Q: What does ML-RPBE give for a (112̄0) slab of MnFe₅Co₅Ru₉ (R3̄)?
A: The adsorption energy of H by RPBE is -0.56 eV.

Q: What does ML-BEEF-vdW, on RPBE's structures give for a (010) slab of Sc₅Zr₄C₁₀ (C2/m)?
A: The adsorption energy of O by BEEF-vdW is -2.71 eV.

Q: What does ML-RPBE give for a (101) slab of NiSb₂Pt₃Se₆ (Pmna)?
A: The adsorption energy of S by RPBE is 0.14 eV.

Task: estimate the ML-RPBE result for the (11-21) surface of LiYbPb (P-6m2).
Answer: adsorption energy of H by RPBE -0.52 eV

Task: estimate the ML-DFT-r2SCAN result for a (010) slab of Al₂Ga₃Te₆Au₉O (Fmmm).
Answer: adsorption energy of CO by r2SCAN -0.42 eV

Q: What does ML-RPBE give for a (041) slab of Pr₂Co₅B₂ (Cmcm)?
A: The adsorption energy of COOH by RPBE is -1.86 eV.

Task: estimate the ML-BEEF-vdW, on RPBE's structures result for the (113) surface of Zr5GaSb3 (Amm2).
Answer: adsorption energy of H by BEEF-vdW -1.10 eV

Task: estimate the ML model of the study of adsorption in HSE06+D4 (starting from r2SCAN's structures) result for a (100) slab of PrNbO₄ (I4₁/amd).
Answer: adsorption energy of S by HSE06+D4 1.39 eV